ML-r²SCAN+rVV10 gives K4Tl4BrCl6F (space group C2/m) a mean electron effective mass of 0.64 electron masses.
ML-r²SCAN gives Y2FeGa (space group P4/mmm) a bulk modulus of 66 GPa.
ML-r²SCAN with hybrid band edges predicts that a La0.7Nd0.3O1.5 gate dielectric on WS2 monolayer (remark: a learned potential made the glass; this method failed a lab check; 4f levels left out) has an electron barrier of 3.36 eV.
ML-r²SCAN predicts that amorphous WAsTeSe (atomic ratio W:As:Te:Se = 48:6:26:20) (remark: a learned potential made the glass) has a static dielectric constant of 17.5.
ML-r²SCAN gives the (0001) surface of CaY2Cd (space group P63/mmc) a work function of 2.79 eV.
ML-r²SCAN gives Zr and I on each other's sites in BaZr(IO3)6 (space group P-1) (charge: 0) an energy to exchange two nearby atoms of 1.68 eV.
an ML model of a learned potential predicts that amorphous GeAsSeS (atomic ratio Ge:As:Se:S = 27:16:38:19) has a density of 3.86 g/cm³.
ML-r²SCAN predicts that Ba5Ca2Mg3O10 (space group I-4m2) has a bulk modulus of 88 GPa.
ML-r²SCAN gives (Ga,Sn)Ox-inserted amorphous SiO2/HfO2 (inserted cations: 50% Ga, 50% Sn) (remark: a learned potential made the glass; this method failed a lab check; the HfO2 is largely crystalline) a threshold shift of 0.045 V.
ML-r²SCAN+rVV10 predicts that a film of CoAl(110) on C-terminated tungsten carbide-type MoC(0001) (remark: this method failed a lab check) has a work of separation of 5.73 J/m².
ML-r²SCAN+rVV10, without spin-orbit coupling, over all directions predicts that Mg3Ga2Cl8 (space group Pmn21) has a mean electron effective mass of 1.17 electron masses.
ML-r²SCAN gives BaNiIO6 (space group C2/m) a static dielectric constant of 11.0.